formula, theory, remark, φBn [eV]
MoAl₅ contact to GaAs(001), ML-r2SCAN with HSE06 band edges, this method failed a lab check, 0.49
TaPd₃ contact to InGaAs₂(001), ML-r2SCAN with HSE06 band edges, this method failed a lab check, 0.02
Sm contact to AlGaN₂(0001), ML-r2SCAN with HSE06 band edges, this method failed a lab check; 4f levels left out, 0.85
Zr₃Ga₂ contact to O-terminated diamond(111), ML-r2SCAN with HSE06 band edges, this method failed a lab check, 3.65
Rh₂Si contact to ZnSe(110), ML-r2SCAN with HSE06 band edges, this method failed a lab check, 0.99
ZrNi₂Ga contact to GaP(001), ML-r2SCAN with HSE06 band edges, this method failed a lab check, 1.04
Zr2Pd on Ge(110), ML-r2SCAN with HSE06 band edges, this method failed a lab check, 0.53
Ti₃Ir contact to c-BN(110), ML-r2SCAN with HSE06 band edges, this method failed a lab check, 3.25
Ta₅Si₃ contact to O-terminated diamond(110), ML-r2SCAN with HSE06 band edges, this method failed a lab check, 3.30
Co contact to 4H-SiC(0001), ML-r2SCAN with HSE06 band edges, this method failed a lab check, 1.61
LaRu₂ contact to InGaAs₂(001), ML-r2SCAN with HSE06 band edges, this method failed a lab check, -0.37
RhSi contact to 6H-SiC(0001), ML-r2SCAN with HSE06 band edges, this method failed a lab check, 1.36